Values estimated by a neural network for real and hypothetical materials:

compound	theory	minimum interfacial distance [Å]
P6_3/mmc V2GaC(0001) grown on F-43m CuI(110)	ML-r2SCAN+rVV10	2.52
P4/nmm TaMoN(001) on R-3m BaSiF6(11-20)	ML-r2SCAN+rVV10	2.32
Fm-3m LiCl(100) grown on Fm-3m LuS(100)	ML-r2SCAN+rVV10	2.62
Pm-3m PrCd(110) grown on C2/m Al2O3(100)	ML-r2SCAN+rVV10	2.68
P6_3mc MgTe(11-20) grown on Fd-3m La2Hf2O7(110)	ML-r2SCAN+rVV10	1.95
Cccm SrGa2Te4(010) grown on R3m Sb2TeSe2(0001)	ML-r2SCAN+rVV10	3.37
P6_3/mmc C(0001) grown on Fd-3m ZrMo2(111)	ML-r2SCAN+rVV10	2.30
I-4 Cu2ZnSnS4(100) grown on Fm-3m CaF2(110)	ML-r2SCAN+rVV10	2.62
P4/nmm PrOI(001) grown on I4/mmm ZrH2(101)	ML-r2SCAN+rVV10	3.11
R-3m B(01-12) grown on P3_121 GaPO4(0001), fit 2	ML-r2SCAN+rVV10	1.47
Fm-3m RbH(110) on I-42m Cu2CdSiTe4(110)	ML-r2SCAN+rVV10	1.56
P63mc MoN(10-10) on I4/mmm Na4OI2(001), fit 2	ML-r2SCAN+rVV10	2.68